Estimates, from a fitted model

For each compound: ML-estimated work function [eV]; ML-estimated characteristic Debye temperature [K]; ML-estimated melting point [kelvins]
La1.95Sc0.05C2.946: 2.53, 355, 1909
Pt₃Os₀.₈Ir₀.₂: 5.57, 280, 1843
SiSnSe: 4.60, 251, 897
ZnSi: 4.47, 408, 777
CsInSe₂F₁₁: 5.72, 180, 586
PbBi₀.₇Sb₁.₃Te₄: 5.10, 162, 857
Sr₀.₁La₀.₉B₆: 2.64, 754, 2948
RbRu₂As₂ (space group I4/mmm, No. 139): 1.53, 218, 1445
La₀.₀₇Ca₀.₉₃B₆: 2.87, 829, 2602
Sc₀.₁₅Ti₀.₈₅: 4.06, 397, 1723
Zn₀.₉Sn₁.₁N₂: 4.83, 441, 1597
BaMgSeF: 3.27, 270, 1445
Sc₄Sn₃: 3.84, 305, 1743
V₀.₇₃Al₀.₂₇: 4.18, 422, 1735
Sm₀.₅₉Bi₁.₄₁S₃: 4.91, 220, 1301
SePdAuF: 5.31, 157, 942
NiSn₂: 4.57, 243, 1014
Ru₀.₉₈Ir₀.₀₂S₂: 4.99, 541, 1913
Ba₀.₂K₀.₈: 2.28, 84.9, 429
La₀.₂₃Ce₀.₇₇Rh₂P₂: 4.05, 364, 1783
Cu₁.₇₅Rb₀.₀₅Se: 4.80, 216, 1115
Eu₂Zr₃Sn₂Se₁₀: 4.57, 209, 1434
Fe0.99V0.01Si: 4.69, 686, 1687
ZrO₁.₃Se₀.₇: 4.70, 408, 2129